Estimates for ideal, clean interfaces

At the estimated r2SCAN+rVV10 level, hexagonal AlB2(10-11) on hexagonal YGa2(0001) shows a separation work of 2.6 J/m2. According to estimated r2SCAN+rVV10, Pm-3m K3OI(110) on Pm-3m K3AuO(110) has a separation work of 0.8 J/m2. According to estimated r2SCAN+rVV10, I4/mcm Mo5Si3(100) on I4/mmm Na2HgO2(110) (remark: this method failed a lab check: work of separation) has a separation work of 2.1 J/m2. At the estimated r2SCAN+rVV10 level, cubic ScPt(111) on trigonal PtSe2(0001) shows a separation work of 1.7 J/m2. According to estimated r2SCAN+rVV10, tetragonal Mo5Ge3(110) on cubic K2SnCl6(110) (remark: this method failed a lab check: work of separation) has a separation work of 1.5 J/m2. According to estimated r2SCAN+rVV10, Pnma PrScO3(001) on Cmce BaB2Se6(001) has a separation work of 0.5 J/m2. At the estimated r2SCAN+rVV10 level, Pm-3m ZrIr3(100) on P-6m2 MoC(10-11) shows a separation work of 4.9 J/m2. According to estimated r2SCAN+rVV10, orthorhombic BiInO3(100) on trigonal SiO2(10-11) has a separation work of 1.9 J/m2. According to estimated r2SCAN+rVV10, tetragonal SnO2(110) on cubic RuSi(100) has a separation work of 1.9 J/m2. At the estimated r2SCAN+rVV10 level, cubic Ge(111) on cubic Li3Sb(111) shows a separation work of 1.1 J/m2. According to estimated r2SCAN+rVV10, P63/mmc AuSn(0001) on P-3m1 NiTe2(0001) has a separation work of 1 J/m2. According to estimated r2SCAN+rVV10, rhombohedral TeO3(0001) on hexagonal Na3As(0001) has a separation work of 2.8 J/m2. According to estimated r2SCAN+rVV10, Pm-3m YPd3(100) on P-6m2 WC(10-11) has a separation work of 3.8 J/m2. According to estimated r2SCAN+rVV10, hexagonal NdGa2(10-12) on cubic TiN(100) has a separation work of 1.6 J/m2. According to estimated r2SCAN+rVV10, Fd-3m HfW2(111) on I4/mcm W5Si3(101) has a separation work of 5.5 J/m2. According to estimated r2SCAN+rVV10, tetragonal Ti5Te4(110) on hexagonal Dy(10-10) has a separation work of 1.6 J/m2. According to estimated r2SCAN+rVV10, hexagonal Zn(0001) on orthorhombic ZnO2H2(001) (remark: this method failed a lab check: work of separation) has a separation work of 0.8 J/m2. According to estimated r2SCAN+rVV10, I41/amd NbBO4(110) on Fm-3m Li3Sb(111) has a separation work of 1 J/m2. According to estimated r2SCAN+rVV10, tetragonal Ga2Te5(100) on orthorhombic Cu2CdSiSe4(010) has a separation work of 0.3 J/m2. At the estimated r2SCAN+rVV10 level, tetragonal Ta2Se(001) on hexagonal Os(0001) shows a separation work of 1.5 J/m2. According to estimated r2SCAN+rVV10, tetragonal V3B2(201) on cubic MgAl2O4(100) (remark: this method failed a lab check: work of separation) has a separation work of 2.7 J/m2. At the estimated r2SCAN+rVV10 level, Rh(111) bonded to B-ended ZrB2(0001) (remark: this method has passed no lab check, and failed one on pairs that react) shows an ideal work of separation (W_sep) of 5.4 J/m2. According to estimated r2SCAN+rVV10, cubic TmAu(100) on tetragonal RuO2(100) has a separation work of 4.6 J/m2. According to estimated r2SCAN+rVV10, Zn(0001) on NbN(001) (rock salt structure) (remark: this method has passed no lab check, and failed one on pairs that react) has an ideal work of separation (W_sep) of 1.3 J/m2.